crystal; symmetry; functional; result
MoZn5Al8; I-4m2, #119; ML-r²SCAN; formation energy -0.1 eV/atom
amorphous Si96Ta4 oxynitride with 6% N; -; an ML model of a learned potential; density ρ 2.5 g/cm^3